ML-r2SCAN with HSE06 band edges gives Zn vacancy in Zn3Al14O24 (space group Cm) (in the growth that favours it most) (remark: further charges may be stable) a defect formation energy of the +2 charge state for E_F at the valence band edge of 3.12 eV. ML-r2SCAN with HSE06 band edges predicts that O-site N in LuNbO4 (lutetium niobate) (space group I41/a) (defect formation energy minimized over growth conditions) (remark: further charges may be stable) has a defect formation energy of the +2 charge state for E_F at the valence band edge of -1.09 eV.